Properties predicted by machine learning for possibly hypothetical materials (not first-principles results).

| Compound | Symmetry | System | Theory | Remark | Result |
|---|---|---|---|---|---|
| orthorhombic Zn6Ni6Ca | Immm, no. 71 | - | ML-r2SCAN meta-GGA | - | RMS Fermi velocity 4.08 ×10⁵ m/s |
| monoclinic Au3GaO6 | C2/m, no. 12 | - | ML-r2SCAN meta-GGA | - | maximum phonon gap width Δω_max 71 1/cm |
| NaMgAs | P4/nmm | - | ML-r²SCAN+rVV10 | - | ∂E_g/∂p 121 meV/GPa |
| Ca12Zn6Y | Im-3 | - | ML-r2SCAN meta-GGA | - | reflectance at 633 nm 70.4 % |
| cubic YAg2Ce | Fm-3m, no. 225 | - | ML-r2SCAN meta-GGA | - | ρ 7.38 g/cm³ |
| Pd(111) on MgWO4(010) (wolframite structure) | - | - | ML-r²SCAN+rVV10 | - | interfacial spacing d 2.24 Å |
| monoclinic HfTeSe4 | P2/m, no. 10 | - | ML-HSE06 hybrid DFT | - | electronic dipole polarizability 30.9 Å³ per formula unit |
| orthorhombic Co5Fe4In6O20 | Pnna, no. 52 | - | ML-HSE06, on the structure from r²SCAN+U, of the electrons alone, at long wavelengths | - | birefringence Δn 0.030 |
| SrCa2CuF8 | P-1 | - | ML-r2SCAN meta-GGA | - | density of states effective mass of holes 14.7 m₀ |
| rhombohedral U3YRb2O12 | R-3m, no. 166 | - | ML-HSE06 hybrid DFT | - | estimated minimum vertical gap between the valence and conduction bands 3.11 eV |
| tetragonal Pt5Al2Ta | I4/mmm, no. 139 | - | ML-r2SCAN meta-GGA | - | ε″ (interband, 1 eV) 24.5 |
| trigonal AgLiAt2 | P3m1, no. 156 | - | ML-r²SCAN + spin-orbit coupling | - | r2SCAN+SOC band gap 1.02 eV |
| TiAlN2(001) [rock salt (100)]/Ge(100) stack | - | - | ML-r²SCAN+rVV10 | - | interface dipole potential step ΔV -3.04 eV |
| La2Pt3CoAs4 | P-4m2 | - | ML-r2SCAN meta-GGA | - | ε″ (interband, 1 eV) 27.0 |
| tetragonal Zn2Al4HfLa | I41md, no. 109 | - | ML-r2SCAN meta-GGA | - | solar absorptance of an opaque sample 40.8 % |
| monoclinic ZnSiAsP(20-1) surface | Cc, no. 9 | from the bulk band edges | ML-r2SCAN meta-GGA | - | electron affinity χ 3.98 eV |
| orthorhombic Ir12Sn3Ga9Cd2Ca11 | Ima2, no. 46 | - | ML-r2SCAN meta-GGA | probably metallic, and in good metals electrons carry most of the heat | κ_L,min 0.641 W/(m K) |
| monoclinic BaSiSe3 | P21/c, no. 14 | - | ML-r²SCAN+rVV10 shifted to the HSE06 gap | - | photon energy at which the direct absorption coefficient reaches 1 μm⁻¹ 3.28 eV |
| orthorhombic Tl4NaBr5 | Immm, no. 71 | - | ML-r²SCAN+rVV10 | - | hole eff. mass (c direction) 0.99 m₀ |
| monoclinic GaCuGe3Mo2O12 | C2/c, no. 15 | - | ML-r²SCAN+U and HSE06 | - | IR intensity summed over all modes 16009 km/mol |
| triclinic C15H22AlIO | P-1, no. 2 | - | ML-HSE06 hybrid DFT | - | estimated band-gap energy (incl. SOC) 4.39 eV |
| rhombohedral Ga3KCs2F12 | R-3m, no. 166 | - | ML-r²SCAN shifted to the HSE06 gap | - | refractive index at 589 nm for light polarized along c 1.45 |
| monoclinic YLuB2O6 | C2/m, no. 12 | - | ML-r²SCAN, of the electrons alone, at long wavelengths | - | birefringence Δn 0.081 |
| Zr5In3Fe2Ni6 | P-4m2 | - | ML-r2SCAN meta-GGA | - | reflection dip wavelength λ_dip 546 nm |